| compound | functional | remark | electron barrier height [eV] |
|---|---|---|---|
| c-BN(001) contacted by ZrW₂ | ML-r2SCAN with HSE06 band edges | this method failed a lab check | 3.43 |
| Si(111) contacted by YPt₂, with interfacial Ge | ML-r2SCAN with HSE06 band edges | this method failed a lab check | 0.57 |
| H-terminated diamond(111) contacted by NiAs₂ | ML-r2SCAN with HSE06 band edges | this method failed a lab check | 4.86 |
| SiGe(110) contacted by Ti₅Sn₃ | ML-r2SCAN with HSE06 band edges | this method failed a lab check | 0.58 |
| Ga₂AsSb(001) contacted by ScGe | ML-r2SCAN with HSE06 band edges | this method failed a lab check | -0.08 |
| Mg on H-terminated diamond(001) | ML-r2SCAN with HSE06 band edges | this method failed a lab check | 4.76 |
| RhGe on Si(001) | ML-r2SCAN with HSE06 band edges | this method failed a lab check | 0.61 |
| ZnO(0001) contacted by TiIr | ML-r2SCAN with HSE06 band edges | this method failed a lab check | -0.62 |
| LaSe on ZnO(10-10) | ML-r2SCAN with HSE06 band edges | this method failed a lab check | -0.15 |
| Nb2AlC on Si(001), with segregated Hf | ML-r2SCAN with HSE06 band edges | this method failed a lab check | 0.27 |
| α-Ga₂O₃(0001) contacted by ZrGe | ML-r2SCAN with HSE06 band edges | this method failed a lab check | 0.24 |
| Rh2Ge on AlGaN2(10-10) | ML-r2SCAN with HSE06 band edges | this method failed a lab check | 2.13 |
| GaN(0001) contacted by YCo₂ | ML-r2SCAN with HSE06 band edges | this method failed a lab check | 0.77 |
| c-BN(110) contacted by Ir₂Si | ML-r2SCAN with HSE06 band edges | this method failed a lab check | 3.09 |
| Ga₂AsSb(110) contacted by RhSi | ML-r2SCAN with HSE06 band edges | this method failed a lab check | 0.12 |
| TiPdGe on AlAs(110) | ML-r2SCAN with HSE06 band edges | this method failed a lab check | 0.74 |
| GaN(000-1) contacted by Pt₂Ga₃ | ML-r2SCAN with HSE06 band edges | this method failed a lab check | 1.23 |
| Si(111) contacted by MoPt₂Si₃, with interfacial N | ML-r2SCAN with HSE06 band edges | this method failed a lab check | 0.67 |
| GaP(001) contacted by La₂Ni₃ | ML-r2SCAN with HSE06 band edges | this method failed a lab check | 0.95 |
| Nb2Se3 on Si(001), with segregated Te | ML-r2SCAN with HSE06 band edges | this method failed a lab check | 0.38 |
| GaSb(001) contacted by ZrCo₂ | ML-r2SCAN with HSE06 band edges | this method failed a lab check | 0.34 |
| YPd3 on AlGaN2(0001) | ML-r2SCAN with HSE06 band edges | this method failed a lab check | 1.95 |
| Si(001) contacted by FePt, with interfacial Ba | ML-r2SCAN with HSE06 band edges | this method failed a lab check | 0.47 |
| SiGe(110) contacted by Ni₃Sn₄ | ML-r2SCAN with HSE06 band edges | this method failed a lab check | 0.76 |